Task: estimate the ML-r²SCAN, averaged at 300 K, over all directions result for Bi₄SnBe₁₃MgTe₂₁ in P3, no. 143.
Answer: mean hole effective mass mh* 0.60 m₀

Task: estimate the ML-r²SCAN+U+rVV10 result for VPbRbCl₆ in P312, no. 149.
Answer: hole eff. mass 5.1 m₀

Q: What does ML-r2SCAN meta-GGA give for HfPb₃Na₂Se₆ in C2/m, no. 12?
A: The hole eff. mass is 0.33 m₀.

Q: What does ML-r²SCAN+rVV10 give for O30H22N2 in P-1?
A: The hole eff. mass is 30.7 m₀.

Task: estimate the ML-r2SCAN meta-GGA result for NaLi7Cu2P3N3 in Cm.
Answer: hole eff. mass 0.65 m₀

Q: What does ML-r²SCAN+U give for Hf2MnCoS6O24 in P-1?
A: The hole eff. mass is 20.0 m₀.

Q: What does ML-r2SCAN meta-GGA give for MoNb₄Ra₇O₂₀ in P3m1, no. 156?
A: The hole eff. mass is 6.7 m₀.

Task: estimate the ML-r²SCAN+rVV10 result for MgBaGeS₄ in Fdd2, no. 43.
Answer: hole eff. mass 2.16 m₀

Task: estimate the ML-r2SCAN meta-GGA result for ordered Cs₀.₅Rb₀.₅TaWO₆ in Imma, no. 74.
Answer: hole eff. mass 3.13 m₀

Task: estimate the ML-r²SCAN+rVV10 result for CaSn₂GeTe₄ in I-42m, no. 121.
Answer: hole eff. mass 0.162 m₀

Task: estimate the ML-r2SCAN meta-GGA result for Cd₂H₂ClO₂F in Pm, no. 6.
Answer: hole eff. mass 1.93 m₀

Q: What does ML-r2SCAN meta-GGA give for LiPdGaF6 in P-31c?
A: The hole eff. mass is 19.3 m₀.